Within ML-r²SCAN with hybrid band edges, a HfN0.19Te1.71/SiGe gate stack (remark: a learned potential made the glass; this method failed a lab check) is found to have an electron barrier of 1.2 eV. Within ML-r²SCAN with HSE06 band edges, Tm on Mg's site in MgSnO3 in R3c (remark: further charges may be stable; 4f levels left out) is found to have a transition level above valence band (+1/0) of 4.1 eV.